Approximate values from a learned model:

ML-r²SCAN gives a V_O^× center in MgCr2O7 [#166] a change in total supercell magnetisation on introducing a vacancy of 1.70 Bohr magnetons.
ML-r²SCAN predicts that a neutral Pt vacancy in Zn2PtAl [F-43m] has a change in total supercell magnetisation on introducing a vacancy of 0.00 Bohr magnetons.